# ML estimates for real and hypothetical materials (not calculations)

ML-r²SCAN run on crystalline HfTiC₂ on a-ZrO₂ (remark: a learned potential made the glass) finished: work of separation with slabs frozen at the interface geometry = 2.1 J m-2
ML-r2SCAN, quasi-harmonic to first order run on orthorhombic As₃CaKNaTa in Pnma finished: mean linear thermal expansion coefficient at 300 K from r2SCAN = 18 ppm/°C
ML-HSEsol run on SiC4Se4 in I-4 finished: estimated bandgap = 2.2 eV
ML-r2SCAN+rVV10 run on monoclinic Cd₃₀O₁₁Se₂₁Sn in Cm finished: incompressibility = 61 GPa
ML-HSE06 run on AsTe2 in Pbcn finished: estimated bandgap = 0.2 eV
ML-HSE06 run on tetragonal La₂RuZr in P4/mmm finished: estimated bandgap = 0.0 eV
ML-r2SCAN+rVV10 run on orthorhombic Bi₃HfZr₂ in Cmcm finished: estimated bandgap = 0.0 eV
ML-r2SCAN+rVV10 run on cubic ordered Ba₀.₅Ca₀.₅Te in Fd3̄m finished: modulus of rigidity (G) = 21 GPa
ML-r²SCAN run on Si₀.₆₇Ta₀.₂₅Ti₀.₀₈OxNy glass (N/(N+O) = 0.3) (remark: a learned potential made the glass) finished: estimated E_g including tail states = 2.2 eV
ML-r²SCAN run on La5Ti3N8 in R-3m finished: estimated bandgap = 0.0 eV
ML-r²SCAN run on La4Ni3Sb8 in P-42m finished: estimated bandgap = 0.0 eV
ML-r2SCAN+U run on orthorhombic Li₁₀MnO₆ (101) surface in Pnma, from the bulk band edges finished: valence band maximum below the vacuum level = 2.9 eV